# Surrogate-model predictions for possibly hypothetical materials (not simulated directly)

Q: What does ML-DFT (r2SCAN) give for melt-quenched amorphous Al$_{0.39}$Si$_{0.38}$Sc$_{0.23}$O$_{1.23}$N$_{0.31}$ (remark: a learned potential made the glass)?
A: The predicted E$_{gap}$ (incl. tail states) is 3.34 eV.

Q: What does ML-r2SCAN+rVV10 give for the Cs-Ca-Cd-Pd compound CsCaCdPd$_{2}$ in Cmc2$_{1}$, no. 36?
A: The formation enthalpy is -0.36 eV per atom.

Q: What does ML-DFT (r2SCAN) give for a neutral vacancy on the boron sublattice in ScCr$_{2}$B$_{6}$ (scandium chromium boride) in P6/mmm, no. 191 (B-rich)?
A: The formation energy is 1.86 eV.

Q: What does ML-r2SCAN+rVV10 give for cubic MgAg(110)/tetragonal TiGa$_{3}$(112) (remark: this method failed a lab check)?
A: The work of interfacial separation is 1.99 J m-2.

Task: estimate the ML model of the study of adsorption in HSE06 (starting from r2SCAN's structures) result for the (110) surface of Ca2Mg3Pt2Sn in Cm.
Answer: energy of adsorption of CH$_{3}$ from the Heyd–Scuseria–Ernzerhof (HSE06) functional 0.40 eV

Q: What does ML-hybrid DFT (HSE06) give for AlCd$_{3}$PSe$_{3}$ in Pmc2$_{1}$, no. 26?
A: The predicted energy gap is 1.95 eV.

Task: estimate the ML-DFT (r2SCAN) result for Ac$_{9}$Al$_{2}$Au$_{2}$CSn in Pm$\bar{3}$m, no. 221.
Answer: free-carrier plasma frequency 2.19 eV

Q: What does ML-r2SCAN+rVV10 with HSE06 band edges give for monolayer SnO on TaN(110) (remark: this method failed a lab check)?
A: The electron Schottky barrier is 1.80 eV.

Task: estimate the ML-r2SCAN+U+rVV10 result for O$_{6}$Te$_{3}$V in R$\bar{3}$, no. 148.
Answer: G 28.2 GPa

Task: estimate the ML-r2SCAN+rVV10 result for Co at infinite dilution in Al in R$\bar{3}$m, no. 166.
Answer: solution energy E$_{sol}$ (elemental solute reference) -0.39 eV

Q: What does ML-RPBE give for a (11$\bar{2}$1)-oriented surface of Ba-Cu-Al compound BaCu$_{2}$Al$_{3}$ in P6/mmm, no. 191?
A: The ΔE_C (RPBE) is 2.58 eV.

Q: What does ML-HSE06+D3 give for Al$_{3}$As$_{3}$O$_{14}$Zn$_{3}$Zr in Pc, no. 7?
A: The predicted energy gap is 4.79 eV.

Task: estimate the ML-DFT (r2SCAN) result for a (100)-oriented surface of AlGeLuO$_{5}$ in Pmma, no. 51.
Answer: ionization energy 6.72 eV

Task: estimate the ML model of the study of a defect (r2SCAN, against HSE06's band edges, with one trapped carrier's self-interaction removed) result for a substitutional titanium impurity at the vanadium site in ScVO$_{4}$ (scandium vanadium oxide) in I4$_{1}$/amd, no. 141 (remark: further charges may be stable).
Answer: E$_{f}$(defect) at E$_{F}$ = (E$_{V}$ + E$_{C}$)/2 for the most favorable chemical potentials 1.40 eV

Task: estimate the ML-DFT (r2SCAN) result for AlCa$_{7}$Cs$_{9}$H$_{22}$Sn in P2$_{1}$/c, no. 14.
Answer: predicted energy gap 1.69 eV

Task: estimate the ML-DFT (r2SCAN) result for V$_{2}$FeCoP$_{2}$ (vanadium iron cobalt phosphide) in Pmc2$_{1}$, no. 26.
Answer: free-carrier plasma frequency 0.89 eV

Q: What does ML-r2SCAN+rVV10 give for the Au-Hg-Zn compound AuHgZn in I4mm, no. 107?
A: The formation enthalpy is -0.02 eV per atom.

Task: estimate the ML-DFT (r2SCAN) result for Ba7Bi8O24 in P-4m2.
Answer: free-carrier plasma frequency 3.06 eV

Task: estimate the ML-r2SCAN+rVV10 with HSE06 band edges result for W(110) on TeO2(101) (paratellurite structure).
Answer: electron Schottky barrier 1.86 eV

Q: What does ML-DFT (r2SCAN) give for a (10$\bar{1}$)-oriented surface of YScZrO$_{5}$ (yttrium scandium zirconium oxide) in C2/c, no. 15?
A: The ionization energy is 6.34 eV.

Q: What does ML-r2SCAN+rVV10 give for amorphous As15Ge16Se69 (remark: a learned potential made the glass)?
A: The formation energy per atom (E$_{form}$) is -0.10 eV per atom.

Q: What does ML-DFT (r2SCAN) give for the (10-1) surface of Ti3TeO8 in P1?
A: The surface energy σ is 0.73 J m-2.

Task: estimate the ML-HSE06 + SOC result for the InAlN (In fraction 0.3125)/In$_{0.0625}$Al$_{0.6875}$Ga$_{0.25}$N heterojunction grown on GaN(10$\bar{1}$0) (remark: this method failed a lab check).
Answer: conduction band offset ΔE$_{c}$ (positive if lower in In$_{0.3125}$Al$_{0.6875}$N) 0.71 eV

Task: estimate the ML-DFT (r2SCAN) result for the Y-Co-Sn compound Y$_{2}$Co$_{2}$Sn in Immm, no. 71.
Answer: predicted energy gap 0.00 eV